{"formula": "Hf₂Ga₃/c-BN (110) stack", "xc": "ML-r²SCAN with HSE06 band edges", "remark": "this method failed a lab check", "n-type barrier height [eV]": 3.03}
{"formula": "PdSb/InP (001) stack", "xc": "ML-r²SCAN with HSE06 band edges", "remark": "this method failed a lab check", "n-type barrier height [eV]": 0.43}